Estimates, from a fitted model

Columns: ML-estimated Debye temperature [K]; ML-estimated mean atomic volume [Å³]; ML-estimated thermal conductivity [W/(m K)]; ML-estimated modulus of compression [GPa]
Mn8Nb7Cu3 | 381, 14.3, 5.5, 180
Nd2Zn5In | 280, 21, 16.4, 70
As7.2S8.1I0.8 | 178, 26, 1.03, 12
ZnSe0.99O0.01 | 274, 23, 10.1, 64
Ni4Bi4.89Sn7.11 | 197, 23, 20.5, 71
EuNi1.794Pt0.156As2 | 229, 17.0, 13.0, 77
Li0.297Na0.003TaS2 | 254, 18.4, 3.25, 74
Ba5Sm8Sn4O21 | 319, 16.7, 1.41, 100
Mg3Ga2Si3Se0.05S11.95 | 360, 21, 1.53, 54
ordered Ga0.5In0.5Cu (Fm-3m, #225) | 260, 15.7, 74, 90
La3Si7 | 370, 21, 23.6, 80
Zr3P3Cr4 | 499, 14.7, 6.7, 160
SNi2Sn | 285, 15.2, 22.3, 110
NbGe | 417, 16.6, 15.6, 170
YbAgIr4 (F-43m, #216) | 242, 16.6, 11.3, 220
Cu0.95Sn0.05O | 367, 10.7, 4.52, 130